{"formula": "GaSb", "sg": "Pnnm", "case": "(031) face", "xc": "ML-r2SCAN meta-GGA", "VBM depth below vacuum [eV]": 4.68}
{"formula": "Cs4CdGe2O7", "sg": "C2", "xc": "ML-r2SCAN meta-GGA", "formation energy per atom [eV/atom]": -1.79}
{"formula": "cubic BaTe(100)/trigonal SiO2(10-10) interface", "xc": "ML-r²SCAN+rVV10", "remark": "this method failed a lab check", "work per unit area to separate the interface into two free surfaces [J/m^2]": 1.33}
{"formula": "Os(0001) on SiO2(0001) (quartz structure)", "xc": "ML-r²SCAN+rVV10 with HSE06 band edges", "electron injection barrier [eV]": 3.21}
{"formula": "ordered In0.125Ga0.875N", "sg": "Cm", "case": "paired Ga-on-In and In-on-Ga antisites, charge: 0", "xc": "ML-r2SCAN meta-GGA", "formation energy of a close antisite pair [eV]": -0.44}
{"formula": "Sr(001)/Ca-ended orthorhombic perovskite-structured CaSnO3(010) interface", "xc": "ML-r²SCAN+rVV10", "remark": "this method failed a lab check", "reversible work per unit area to separate the interface into two free surfaces [J/m^2]": 1.14}
{"formula": "Ba2ZnMoO6", "sg": "I4/m", "xc": "an ML model of an optimally tuned hybrid with spin-orbit coupling", "estimated bandgap energy [eV]": 3.95}
{"formula": "Ti2MnCo9", "sg": "R3m", "xc": "ML-r2SCAN meta-GGA", "formation energy per atom [eV/atom]": -0.12}
{"formula": "amorphous La53Si39Ti8 oxide", "xc": "ML-r2SCAN meta-GGA", "remark": "a learned potential made the glass", "estimated band gap E_g including band-tail states [eV]": 3.88}
{"formula": "rock-salt KF(100)/rhombohedral Ba3Nb2O8(0001) heterointerface", "xc": "ML-r²SCAN+rVV10 with HSE06 band edges", "VBO (KF − Ba3Nb2O8) [eV]": -1.92}
{"formula": "Sr3Eu3Mg7H26", "sg": "R-3", "xc": "ML-r²SCAN+rVV10", "formation energy per atom [eV/atom]": -0.51}
{"formula": "cubic Li3Sb(111)/tetragonal HfH2(101) interface", "xc": "ML-r²SCAN+rVV10", "remark": "this method failed a lab check", "work per unit area to separate the interface into two free surfaces [J/m^2]": 1.03}
{"formula": "Pb0.5Ca0.5SnO3–BaGe0.75Ti0.25O3 heterointerface, coherently strained to (001)-oriented CaTiO3", "xc": "an ML model of a dielectric-dependent hybrid + SOC", "remark": "this method failed a lab check", "VBO (Ca0.5Pb0.5SnO3 − BaTi0.25Ge0.75O3) [eV]": 0.96}
{"formula": "Ga0.1875In0.8125As–Mg0.1875Cd0.8125Se heterointerface, coherently strained to (001)-oriented In0.875Al0.125As", "xc": "ML-HSE06 + SOC", "remark": "this method failed a lab check", "CBO (Cd0.8125Mg0.1875Se − In0.8125Ga0.1875As) [eV]": 0.42}
{"formula": "NbO(AsO4)", "sg": "Cmc21", "xc": "ML-r2SCAN meta-GGA", "static dielectric constant ε_0": 15.3}
{"formula": "Zn4OS3", "sg": "R3m", "xc": "ML-r²SCAN+rVV10", "isotopically pure average lattice thermal conductivity at 300 K (r2SCAN, BTE) [W/(m K)]": 16.7}